A fitted model's guesses for materials that may not exist (not simulated directly).

[ML-rev-vdW-DF2] SrI4 in P63/mmc, no. 194: E_f = -0.9 eV atom⁻¹